Estimated by a model fitted to DFT

When B2 TiRe (110) deposited on hexagonal ruthenium (0001) is calculated with ML-r²SCAN+rVV10, the work of separation is 5.79 J/m².

We ran ML-r²SCAN+rVV10 on Ce(111) on TiSi(110) (FeB structure) (remark: this method has passed no lab check, and failed one on pairs that react) and found that its work of separation is 2.54 J/m².

When Pm-3m NiAl(110) on Im-3m V(100) is calculated with ML-r²SCAN+rVV10, the work of separation is 3.65 J/m².

We ran ML-r²SCAN+rVV10 on cubic LaZn (100) deposited on c-BN (100) (remark: this method failed a lab check: work of separation) and found that its work of separation is 3.77 J/m².

When rutile iridium oxide (100) deposited on fcc nickel (110) is calculated with ML-r²SCAN+rVV10, the work of separation is 3.09 J/m².

We ran ML-r²SCAN+rVV10 on hexagonal strontium (10-11) deposited on anti-ThCr2Si2-type Gd2BiO2 (001) and found that its work of separation is 2.07 J/m².

We ran ML-r²SCAN+rVV10 on rhombohedral PdCoO2 (0001) deposited on rhombohedral B13C2 (01-12) and found that its work of separation is 4.82 J/m².

We ran ML-r²SCAN+rVV10 on anti-ThCr2Si2-type Gd2BiO2 (101) deposited on C49 zirconium disilicide (001) and found that its work of separation is 1.34 J/m².